The numbers that follow are not calculations or measurements: all are machine-learned estimates of what the specified method would give. Some random noise has been added.

Here the best-site segregation energy for an extra Fe atom between lattice sites at the boundary between SiGe(001) and a film of Sr5Ge3 (relaxed from COD 8101451) (remark: an idealized interface) is given by ML-r2SCAN as -1.3 eV.
Within ML-HSE06, the binding energy for the first-neighbour pair formed by Co on the Ge sublattice and H occupying one Ge site in SiGe, ordered as zinc blende (the real alloy is random) (remark: all defects neutral) comes to 0.9 eV.
For a pair of adjacent defects in SiGe, ordered as zinc blende (the real alloy is random) comprising the Li interstitial and one Pd atom in an interstitial position, the ML-HSE06 binding energy (drop in energy from two distant neutral defects to one neutral pair) is 1.0 eV.
Method: ML-r2SCAN; property: segregation energy (final minus initial energy as the dopant leaves the semiconductor interior for the best interface site); structure: the amorphous Al2Mg2O5/Si(001) interface with the N-on-Si substitution (remark: an idealized interface; a learned potential made the glass); value: -1.52 eV.
Estimated interfacial segregation energy (energy at the preferred interface site, taking the semiconductor interior as zero) for an interstitial Li atom at the Ge(110) face beneath a layer of Er3Si5 (AlB2 type with ordered vacancies) (remark: an idealized interface) (ML-r2SCAN): about -1.17 eV.
